Read every value below as a machine-learned estimate of what the stated method would give, not as a calculation or measurement. Some random noise has been added.

For a single Pt interstitial next to Cu substituting for Y in Y2O3 (Ia-3), we find the ML-HSE06 neutral binding energy (referenced to the two isolated neutral defects, positive if pairing is favoured) to be 5.4 eV.
Evaluating the interstitial-to-cluster binding energy for Si (Fd-3m) containing a single Ta interstitial attached to the dopant-decorated vacancy Ge3V (remark: all defects neutral) with ML-HSE06 gives 2.74 eV.
Within ML-HSE06, the pair binding energy (neutral charge states, negative if unbound) for the H interstitial in the first coordination shell of vanadium at a site normally held by Si in Si (Fd-3m) comes to 1.3 eV.
ML-HSE06 | the nearest-neighbour pair of Nb on the Ga sublattice and C on the P sublattice in GaP (F-43m) | pair stabilization energy (energy saved by combining two neutral defects into a neutral complex) | 2.5 eV
Evaluating the capture energy (drop in energy on adding one neutral interstitial to the neutral cluster) for an interstitial F atom trapped by a complex of one vacancy and four S on adjoining lattice sites in silicon with ML-HSE06 gives 1.7 eV.
